# Approximate values from a learned model for known or invented materials

When amorphous Nb2O5-doped Lu2O3 (17 mol% Nb2O5) is calculated with ML-r2SCAN with HSE06's shift (remark: a learned potential made the glass; this method failed a lab check), the predicted band gap energy by the Tauc method is 4.47 eV.

When Sr2Fe6Cu4O15 [#42] is calculated with ML-r2SCAN+U, the bulk modulus B0 is 142 GPa.

We ran ML-r²SCAN on a film of Tc3Au on a-HfO2 (remark: a learned potential made the glass; this method failed a lab check) and found that its effective work function is 4.31 eV.

When MnFe2Sb2(SeO4)6 [R-3] is calculated with ML-r2SCAN+U and HSE06, the optical permittivity ε_opt is 3.35.

We ran ML-r2SCAN+rVV10 on a (010) slab of sodium orthoniobate [#62] (from the bulk band edges) and found that its E_vac − E_VBM is 5.50 eV.

When GeOS [Pnma] is calculated with ML-HSE, the predicted bandgap energy is 3.46 eV.

We ran ML-r²SCAN on amorphous Ni46Ti45Fe9 (remark: a learned potential made the glass; the modulus is about 15% above a fully relaxed glass's) and found that its Young's modulus is 112 GPa.

When amorphous Ni59Hf28Si13 oxynitride with 29% N is calculated with ML-r²SCAN (remark: a learned potential made the glass), the static dielectric constant is 15.5.

We ran ML-r2SCAN+rVV10 on ordered Cs0.625Rb0.375Cl [#166] and found that its effective mass of a hole (m*h) is 3.6 mₑ.

When Sc4GeO8 [#12] is calculated with ML-r²SCAN, the bulk modulus B0 is 159 GPa.

We ran ML-r2SCAN+rVV10 on Mg2ZnAs2 [#142] and found that its modulus of elasticity in shear is 30.5 GPa.

We ran ML-r2SCAN+U on PuTiF7 [#229] and found that its average electron effective mass is 6.3 mₑ.

We ran ML-r2SCAN+rVV10 on Au4NI [C2/m] and found that its predicted bandgap energy is 0.00 eV.

We ran ML-r2SCAN with HSE06 band edges on a potassium dopant on a barium site in barium monoxide [#194] (remark: further charges may be stable) and found that its acceptor ionization energy (0/−1) is 0.45 eV.

When La2Zn4GeO3 [#115] is calculated with ML-r²SCAN, the bulk modulus B0 is 97 GPa.

When GaAs0.0625P0.9375/In0.875Ga0.125As on InAs(001) is calculated with ML-HSE06 + SOC (remark: this method failed a lab check), the VBO (GaAs0.0625P0.9375 − In0.875Ga0.125As) is 0.15 eV.